{"formula": "BaEu2F8", "sg": "C2/m, No. 12", "case": "F self-interstitial", "xc": "ML-DD-RSH-CAM", "remark": "further charges may be stable", "transition level above valence band (+1/0) [eV]": 2.3}
{"formula": "AgCuHgSiSe4", "sg": "I-4", "case": "Sm on Ag's site", "xc": "ML-hybrid DFT (HSE06)", "remark": "further charges may be stable; 4f levels left out", "transition level above valence band (+1/0) [eV]": 0.8}
{"formula": "CdAlGeAs3", "sg": "P-4, No. 81", "case": "As-site vacancy", "xc": "ML-hybrid DFT (HSE06)", "remark": "further charges may be stable", "transition level above valence band (+1/0) [eV]": 0.3}
{"formula": "Ba4Sr6Ga3Sn3P9", "sg": "P21/m, No. 11", "case": "Sn-site vacancy", "xc": "ML-r2SCAN+rVV10 with HSE06 band edges", "remark": "further charges may be stable", "transition level above valence band (+1/0) [eV]": 0.4}
{"formula": "MgTiO3", "sg": "R3c, No. 161", "case": "Mg-site Eu", "xc": "ML-r2SCAN with HSE06 band edges", "remark": "further charges may be stable", "transition level above valence band (+1/0) [eV]": 3.5}
{"formula": "CaFe2O4-type BaLa2O4", "case": "La-site Zr", "xc": "ML-r2SCAN with HSE06 band edges", "remark": "further charges may be stable", "transition level above valence band (+1/0) [eV]": 4.5}
{"formula": "In6TeO12", "sg": "R-3, No. 148", "case": "O-site F", "xc": "ML-r2SCAN with HSE06 band edges", "remark": "further charges may be stable", "transition level above valence band (+1/0) [eV]": 2.9}
{"formula": "Cd4ZnS5", "sg": "R3m, No. 160", "case": "Zn-site Mn", "xc": "ML-r2SCAN with HSE06 band edges", "remark": "further charges may be stable", "transition level above valence band (+1/0) [eV]": 0.2}
{"formula": "As2Se3", "sg": "P21/c", "case": "S on Se's site", "xc": "ML-DD-RSH-CAM", "remark": "further charges may be stable", "transition level above valence band (+1/0) [eV]": 0.0}
{"formula": "ErMoO4I", "sg": "C2/m", "case": "S on I's site", "xc": "ML-r2SCAN with HSE06 band edges", "remark": "further charges may be stable; 4f levels left out", "transition level above valence band (+1/0) [eV]": 0.9}
{"formula": "In2Te3", "sg": "I41md", "case": "I on Te's site", "xc": "ML-r2SCAN+rVV10 with HSE06 band edges", "remark": "further charges may be stable", "transition level above valence band (+1/0) [eV]": 1.4}
{"formula": "MgCdZnS3", "sg": "Cc, No. 9", "case": "S-site F", "xc": "ML-hybrid DFT (HSE06)", "remark": "further charges may be stable", "transition level above valence band (+1/0) [eV]": 2.7}
{"formula": "Sc2Bi4Te3O6", "sg": "C2/m, No. 12", "case": "O-site Mg", "xc": "ML-DD-RSH-CAM", "remark": "further charges may be stable", "transition level above valence band (+1/0) [eV]": 0.6}
{"formula": "Hf2N2Se", "sg": "P63/mmc, No. 194", "case": "N-site O", "xc": "ML-hybrid DFT (HSE06)", "remark": "further charges may be stable", "transition level above valence band (+1/0) [eV]": 1.4}
{"formula": "luzonite-type InGa3As4", "case": "Ga self-interstitial", "xc": "ML-r2SCAN+rVV10 with HSE06 band edges", "remark": "further charges may be stable", "transition level above valence band (+1/0) [eV]": 1.0}
{"formula": "Y2Pt2O5", "sg": "P42/m", "case": "Hf on Y's site", "xc": "ML-hybrid DFT (HSE06)", "remark": "further charges may be stable", "transition level above valence band (+1/0) [eV]": 2.5}
{"formula": "Ca2CuZn2P3", "sg": "P63/mmc", "case": "Mg on Cu's site", "xc": "ML-r2SCAN with HSE06 band edges", "remark": "further charges may be stable", "transition level above valence band (+1/0) [eV]": 0.8}
{"formula": "YGa3O6", "sg": "P21/m, No. 11", "case": "Y-site Mg", "xc": "ML-DD-RSH-CAM", "remark": "further charges may be stable", "transition level above valence band (+1/0) [eV]": 1.3}
{"formula": "GeO2", "sg": "Pbcn, No. 60", "case": "O self-interstitial", "xc": "ML-r2SCAN with HSE06 band edges", "remark": "further charges may be stable", "transition level above valence band (+1/0) [eV]": 1.5}
{"formula": "AcAgSe2", "sg": "P21/c", "case": "Co on Ag's site", "xc": "ML-r2SCAN+rVV10 with HSE06 band edges", "remark": "further charges may be stable", "transition level above valence band (+1/0) [eV]": 0.9}
{"formula": "LiTlS2", "sg": "I-42d, No. 122", "case": "Li-site B", "xc": "ML-hybrid DFT (HSE06)", "remark": "further charges may be stable", "transition level above valence band (+1/0) [eV]": 1.9}
{"formula": "CuZn3InS5", "sg": "P1, No. 1", "case": "Cu-site Si", "xc": "ML-hybrid DFT (HSE06)", "remark": "further charges may be stable", "transition level above valence band (+1/0) [eV]": 2.1}
{"formula": "cooperite (PtS)", "case": "H at an interstitial site", "xc": "ML-r2SCAN with HSE06 band edges", "remark": "further charges may be stable", "transition level above valence band (+1/0) [eV]": 1.6}
{"formula": "Zn2SnSiSb4", "sg": "I-4, No. 82", "case": "Sn-site As", "xc": "ML-hybrid DFT (HSE06)", "remark": "further charges may be stable", "transition level above valence band (+1/0) [eV]": 0.5}
{"formula": "Sc2O3", "sg": "C2/m, No. 12", "case": "Sc-site Zr", "xc": "ML-r2SCAN with HSE06 band edges", "remark": "further charges may be stable", "transition level above valence band (+1/0) [eV]": 4.7}
{"formula": "Bi2TeO6", "sg": "Pca21, No. 29", "case": "O self-interstitial", "xc": "ML-hybrid DFT (HSE06)", "remark": "further charges may be stable", "transition level above valence band (+1/0) [eV]": 1.3}
{"formula": "RbAcTiSe4", "sg": "P21/m, No. 11", "case": "antisite Ti on the Ac sublattice", "xc": "ML-r2SCAN+rVV10 with HSE06 band edges", "remark": "further charges may be stable", "transition level above valence band (+1/0) [eV]": 1.1}
{"formula": "ZnS", "sg": "P63mc, No. 186", "case": "S-site Cl", "xc": "ML-hybrid DFT (HSE06)", "remark": "further charges may be stable", "transition level above valence band (+1/0) [eV]": 3.4}
{"formula": "AlF3", "sg": "R-3c, No. 167", "case": "H at an interstitial site", "xc": "ML-hybrid DFT (HSE06)", "remark": "further charges may be stable", "transition level above valence band (+1/0) [eV]": 7.0}
{"formula": "MgMoTeO6", "sg": "P21212, No. 18", "case": "H at an interstitial site", "xc": "ML-hybrid DFT (HSE06)", "remark": "further charges may be stable", "transition level above valence band (+1/0) [eV]": 3.0}
{"formula": "Mn2CdGeSe3Te", "sg": "Cm, No. 8", "case": "Mn-site Mg", "xc": "ML-r2SCAN with HSE06 band edges", "remark": "further charges may be stable", "transition level above valence band (+1/0) [eV]": 0.1}
{"formula": "GaAlSb2", "sg": "R3m", "case": "Si on Ga's site", "xc": "ML-r2SCAN+rVV10 with HSE06 band edges", "remark": "further charges may be stable", "transition level above valence band (+1/0) [eV]": 1.0}